Surrogate-model predictions

[ML-r2SCAN+rVV10] cubic RuAl(100) on a CrB-type TaB(001) substrate: ideal work of separation (W_sep) = 6.28 J m⁻²
[ML-r2SCAN+rVV10] tetragonal Cu2CdSnS4(001) on a cubic BaSnO3(100) substrate: ideal work of separation (W_sep) = 0.79 J m⁻²
[ML-r2SCAN+rVV10] fcc Cu(111) on a cubic LaZn(100) substrate: ideal work of separation (W_sep) = 2.72 J m⁻²
[ML-r2SCAN+rVV10] Pm-3m NdHg(110) on Fm-3m YB12(110): ideal work of separation (W_sep) = 3 J m⁻²
[ML-r2SCAN+rVV10] Ti(0001) on ZrO2(101) (tetragonal zirconia structure) (remark: this method failed a lab check: a work of adhesion's change between two substrates): separation work = 2.89 J m⁻²
[ML-r2SCAN+rVV10] I4/mmm Na4OI2(001) on R-3m SrCeN2(10-14): ideal work of separation (W_sep) = 0.36 J m⁻²
[ML-r2SCAN+rVV10] I4/m Nb5Te4(110) on R-3c LaAlO3(11-20) (remark: this method failed a lab check: work of separation): ideal work of separation (W_sep) = 0.79 J m⁻²
[ML-r2SCAN+rVV10] Fm-3m InTe(111) on Pm-3m LaPb3(111): ideal work of separation (W_sep) = 0.84 J m⁻²
[ML-r2SCAN+rVV10] orthorhombic IrGe(011) on an orthorhombic ScGe2(001) substrate: ideal work of separation (W_sep) = 2.34 J m⁻²
[ML-r2SCAN+rVV10] cubic BaNbO3(100) on an orthorhombic SrHfO3(101) substrate (remark: this method failed a lab check: work of separation): ideal work of separation (W_sep) = 2.91 J m⁻²
[ML-r2SCAN+rVV10] Pbca PdS2(001) on Pnnm InS(100): ideal work of separation (W_sep) = 0.2 J m⁻²
[ML-r2SCAN+rVV10] orthorhombic BaPd(111) on a trigonal SiO2(10-10) substrate (remark: this method failed a lab check: work of separation): ideal work of separation (W_sep) = 2.43 J m⁻²